Estimated by a model fitted to DFT

wurtzite GaN (space group P63mc), As_N-Ba_Ga pair | estimated HSE06 (remark: shallow levels aren't counted) | transition level above valence band (+3/+2) 0.26 eV
4H-SiC, tellurium replacing a silicon atom next to interstitial nitrogen | estimated HSE06 (remark: shallow levels aren't counted) | ε(+2/+1) referenced to the valence band edge 0.46 eV
β-Ga2O3, nearest-neighbour pair of I substituting for O and the Si_Ga substitutional defect | ML-predicted HSE06 (remark: shallow levels aren't counted) | +3/+2 thermodynamic level (from VBM) 0.28 eV
silicon, Ag replacing a Si atom next to a P atom occupying a Si site | ML-estimated HSE06 (remark: shallow levels aren't counted) | transition level above valence band (0/-1) 0.85 eV
α-Al2O3, substitutional As on the Al sublattice next to Li on the Al site | ML-HSE06 (remark: shallow levels aren't counted) | +1/0 ionization level above the VBM 0.74 eV
tetragonal SrTiO3, nearest-neighbour pair of Li on the Ti sublattice and Mg at a site normally held by Ti | ML-HSE06 (remark: shallow levels aren't counted) | ε(0/-1) referenced to the valence band edge 0.53 eV
α-quartz SiO2, vacant Si site paired with a K_i interstitial | ML-HSE06 (remark: shallow levels aren't counted) | ε(-1/-2) − E_V 4.85 eV
cubic BN, 1NN complex of Mo substituting for B with the Ba-on-B substitution | ML-predicted HSE06 (remark: shallow levels aren't counted) | E(+2/+1) − E_VBM 1.78 eV
germanium, nearest-neighbor pair of an In_Ge substitution and an Al atom occupying a Ge site | ML-estimated HSE06 (remark: shallow levels aren't counted) | 0/-1 level relative to the VBM 0.15 eV
hafnon, HfSiO4, vacancy of Hf next to interstitial Cl | ML-estimated HSE06 (remark: shallow levels aren't counted) | position of the -1/-2 level above the VBM 2.11 eV
zinc-blende GaAs, nearest-neighbor pair of a V_As vacancy and yttrium on the gallium site | ML-predicted HSE06 (remark: shallow levels aren't counted) | (-1/-2) level measured from the valence band maximum 1.33 eV
monoclinic ZrO2 (space group P21/c), substitutional B on the Zr site directly beside an extra Fe atom between lattice sites | ML-predicted HSE06 (remark: shallow levels aren't counted) | transition level above valence band (+1/0) 2.73 eV
α-quartz GeO2, C on O's site next to interstitial K | estimated HSE06 (remark: shallow levels aren't counted) | ε(+2/+1) referenced to the valence band edge 1.82 eV
HfZrO4 (space group Pc), nearest-neighbour configuration of substitutional Ta on the Zr site and a single O vacancy, an ordered alloy | surrogate HSE06 (remark: shallow levels aren't counted) | +3/+1 ionization level above the VBM 3.55 eV
cubic Y2O3, extra, interstitial Cl atom beside an Al_Y substitution | ML-predicted HSE06 (remark: shallow levels aren't counted) | transition level above valence band (+1/0) 2.16 eV
polar orthorhombic HfO2 (space group Pca21), Ta_Hf-Co_i complex | ML-HSE06 (remark: shallow levels aren't counted) | +2/+1 ionization level above the VBM 4.12 eV